The numbers that follow are not calculations or measurements: all are machine-learned estimates of what the specified method would give. Some random noise has been added.

According to estimated HSE06, the total binding energy (neutral cluster relative to all its separate neutral parts, positive if bound) for the Te2BV complex in silicon equals 6.4 eV.
If you need the segregation energy (energy change on moving the dopant from inside the semiconductor to its most stable interface site) for an extra Ni atom between lattice sites where amorphous Sc0.6La0.4O1.5 meets Si(001) (remark: an idealized interface; a learned potential made the glass), estimated r2SCAN gives about 0.04 eV.
Checked the estimated r2SCAN segregation energy (final minus initial energy as the dopant leaves the semiconductor interior for the best interface site) for Sb substituting for Si in the interfacial region of YGa6/Si(111) (remark: an idealized interface) and got -1.6 eV.
According to estimated r2SCAN, the bulk-to-interface segregation energy for a single Au interstitial at the interface of Ge(001) with an overlayer of Sn (white tin) (remark: an idealized interface) equals about -3.0 eV.
If you need the binding energy (energy released when two neutral defects form a neutral pair) for diamond containing Sr on a host lattice site and one Zr atom in an interstitial position as nearest neighbours, estimated HSE06 gives 8.0 eV.
If estimated r2SCAN is used for the Pd (fcc)/SiGe(001) interface with Bi on the Si sublattice (remark: an idealized interface), the resulting interface segregation energy (lowest-energy interface site minus semiconductor bulk site) is -1.5 eV.
Note on the interface between Tl(0001) and B-ended W2B(001) (CuAl2 structure) containing F at an areal density of 8.1 nm^-2 (remark: not checked against measurements): relaxed adhesion energy (work per area to split the interface, minimized over which surface keeps the impurity) with estimated r2SCAN is 0.3 J/m2.
Estimated HSE06 predicts the pair binding energy (neutral charge states, negative if unbound) for an interstitial Fe atom in the first coordination shell of substitutional Mg on the Zn site in ZnO to be about 1.2 eV.
If estimated r2SCAN is used for an interface between Na and SiGe(001) containing the Zn-on-Si substitution (remark: an idealized interface), the resulting interfacial segregation energy is about -0.7 eV.
Next is Rh(111)/delafossite-type PtCoO2(01-12) with 1/2 ML of B between film and substrate (remark: this method has passed no lab check, and failed one on pairs that react), where estimated r2SCAN+rVV10 puts the film-substrate work of separation (including relaxation, with the impurity remaining on the surface where it is more stable) at 3.5 J/m².
According to estimated HSE06, the binding energy (cost of moving the two defects far apart, all species neutral) for a complex of the Cl_O substitutional defect and an extra Pt atom between lattice sites at nearest-neighbour separation in MgO equals 0.78 eV.
This section concerns a single C interstitial at the boundary between Si(111) and a film of Mg (hcp) (remark: an idealized interface), whose interface segregation energy in estimated r2SCAN is about -1.9 eV.
Note on the nearest-neighbour configuration of a single S interstitial and Na on the Si sublattice in SiGe (F-43m): pair binding energy (neutral charge states, negative if unbound) with estimated HSE06 is 2.5 eV.
